ML estimates for known or invented materials (not calculations).

ML-r²SCAN+rVV10 gives tetragonal La2ZnP4 (113) (P-4m2, #115) a work function of 3.9 eV. ML-r²SCAN with HSE06 band edges gives YGa2 in contact with AlGaN2(10-10) (remark: this method failed a lab check) an electron barrier of 1.7 eV. ML-r²SCAN+rVV10 with HSE06 band edges gives monolayer ZrSe2 on AuAl2(111) (remark: this method failed a lab check) an electron barrier of 0.3 eV. ML-r²SCAN+rVV10 gives monoclinic Ba2SnSiAs4 (C2/c, #15) a shear modulus of 23 GPa. ML-r²SCAN gives orthorhombic NH4AlGeO4 (001) (Pna2_1, #33) an ionization energy of 6.6 eV. ML-r²SCAN gives a TaW/Al2O3 gate stack, with 7 interfacial O atoms per nm² (remark: a learned potential made the glass; this method failed a lab check) an effective work function of 4.5 eV. ML-r²SCAN gives Ta2Al2V14Pt16N (Fm-3m) a shear modulus of 113 GPa. ML-r²SCAN+rVV10 gives hexagonal Mg5Sn2Sb (P-6m2, #187) a bulk modulus of 47 GPa.